Please note that all values here are machine-learned estimates of the indicated method's results, not actual calculations or measurements. Some random noise has been added.

Surrogate HSE06 | the Zn interstitial and interstitial Cu side by side in rutile GeO2 | binding energy (separated minus paired, all defects neutral) | about 0.5 eV
Based on surrogate HSE06, the association energy (energy released on pairing, with all species neutral) for Ni at an interstitial site directly beside substitutional Bi on the In site in zinc-blende InP is estimated at about 0.5 eV.
The surrogate HSE06 functional places the pair stabilization energy (energy saved by combining two neutral defects into a neutral complex) for the first-neighbour pair formed by Cr occupying one Be site and Cr occupying one Be site in BeO at 1.7 eV.
For the binding energy (separated minus paired, all defects neutral) for the N-on-Se substitution immediately neighbouring Mg at a site normally held by W in monolayer WSe2, the surrogate HSE06 value is about 1.2 eV.
The surrogate HSE06 result for the pairwise binding energy of a complex of an extra Na atom between lattice sites and a single S atom replacing N at nearest-neighbour separation in GaN (P63mc) (remark: all defects neutral) is about 0.7 eV.
Question: For the 1NN complex of a single Cu interstitial with a single Bi atom replacing O in α-Al2O3, what is the complex binding energy (sum of the two neutral formation energies minus that of the neutral pair) in surrogate HSE06? Answer: 3.93 eV.
The entry for a pair of adjacent defects in monoclinic HfO2 comprising C substituting for O and La on the Hf sublattice records the surrogate HSE06 neutral-pair binding energy as 1.24 eV.
In the surrogate HSE06 description of a single Zn atom replacing Be and Nb substituting for Be on neighbouring sites in wurtzite BeO, the neutral-pair binding energy (positive when the pair is more stable than its separate neutral parts) is 1.2 eV.
Modelling a defect pair in zircon, ZrSiO4 with a single Zn atom replacing Zr next to Pd substituting for Zr with surrogate HSE06, one finds that the neutral complex binding energy is 1.1 eV.
Evaluating the defect binding energy (pair and separate parts all uncharged, positive means bound) for the nearest-neighbour configuration of a single Na interstitial and one Mo atom in an interstitial position in fluorite CeO2 with surrogate HSE06 gives about 1.0 eV.
The defect-defect binding energy for substitutional N on the C site paired with the Zn_i defect at nearest-neighbour distance in SiC (P63mc) (remark: all defects neutral), according to surrogate HSE06, is 1.0 eV.
The surrogate HSE06 functional places the association energy (energy released on pairing, with all species neutral) for the nearest-neighbour pair of Si at a site normally held by Mo and one F atom in place of a host S atom in bulk 2H-MoS2 at 1.96 eV.
